Estimates, from a fitted model

Columns: ML-estimated lattice constant a [ångströms]; ML-estimated ΔH_f [eV/atom]
As2 Dy1 (P4/nmm) 4.465, -1.06
As1 Cr1 Pt1 (P-62m) 6.36, -0.38
BaCu3Ge4O12 (Im-3) 8.27, -1.78
In2 Nd1 Sb2 (I4/mmm) 4.545, -0.57
Al0.164Ge0.7987P0.0333Ni3.004 (Pm-3m) 3.888, -0.32
In1 Y3 (Fm-3m) 6.41, -0.42
Er2 O2 Ta1 (I4/mmm) 3.868, -2.39
B0.4C0.6 (R-3m) 4.558, 0.04
CeCu2Si0.7Ge1.3 (I4/mmm) 4.139, -0.58
Ce2Fe2Ag (P63/mmc) 5.812, -0.11
Be1 H8 O8 W1 (I-4c2) 9.52, -1.45
Pb1 Ti1 (P63/mmc) 5.273, -0.19
Cr2 O1 Zr4 (Fd-3m) 11.41, -0.86
Al1 Au1 Cr1 (F-43m) 4.434, -0.24
MoCuCoI (Fm-3m) 5.348, -0.06
O9 Sr3 Ti2 Y1 (P63/mmc) 5.569, -3.50
B6 Mn19 Pr5 (P6/mmm) 6.31, -0.24